Calculated results with some random noise added

Crystal	Space group	System	Method	Pair binding energy for a Fermi level at mid-gap [eV]
zinc-blende AlAs	F-43m	C on As's site next to O on As's site	approximate HSE06	0.95